Calculated results with some random noise added

approximate hybrid DFT (HSE06) run on 2H-MoS2 in P63/mmc, F on S's site next to N on S's site finished: association energy (Fermi energy at mid-gap, energy released on pairing) = 0.73 eV